Machine-learning estimates, not calculations

Compound	Method	Work of separation per unit area [J/m^2]
P63/mmc Ti2AlN(0001) on I4/mcm Hf2Ge(211)	ML-estimated r2SCAN+rVV10	4.1
film of cubic iron monosilicide (100) on trigonal zirconium disulfide (0001)	ML-estimated r2SCAN+rVV10	1.1